Neural-network predictions (not calculations)

According to ML-r2SCAN, NdZn₁₀Ga₁₂HO₂₉ [No. 51] has a shear modulus G of 79 GPa.

According to ML-r2SCAN, WCr₄Ir [No. 216] has a shear modulus G of 113 GPa.

At the ML-r2SCAN level, Na2Sc2NbBiSO7 [R-3] shows a shear modulus G of 47 GPa.

At the ML-r2SCAN level, Ca₂Tc₆Zn₇ [No. 157] shows a shear modulus G of 42 GPa.

According to ML-r2SCAN, Hf₂Ni₃Rh₃ [No. 47] has a shear modulus G of 105 GPa.

At the ML-r2SCAN+U+rVV10 level, MnAsH·AsH3 [P21/c] shows a shear modulus G of 10 GPa.

At the ML-r2SCAN level, TaNb₁₂Te₃ [No. 202] shows a shear modulus G of 80 GPa.

According to ML-r2SCAN+rVV10, Sc5GaS9 [P-1] has a shear modulus G of 33 GPa.